According to ML-DFT (LDA), the (31-1) surface of Se2Ir2Si [C2/c] has a surface energy of 1.0 J/m2.